{"formula": "Cs2NaNbTe4", "sg": "P-1", "xc": "ML-r2SCAN+rVV10", "predicted smallest direct band-gap energy E_g,dir [eV]": 1.41}
{"formula": "FeSi7Ge3PdW4", "sg": "C2", "xc": "ML-r2SCAN meta-GGA", "imaginary part of the interband dielectric function at 0.5 eV": 18.5}
{"formula": "ZnBe4S5", "sg": "P42/mmc", "xc": "ML-r2SCAN+rVV10", "density ρ [g/cc]": 2.81}
{"formula": "P7Rh12Sr2", "sg": "P-6, No. 174", "xc": "ML-r2SCAN meta-GGA", "volume [Å³/atom]": 14.8}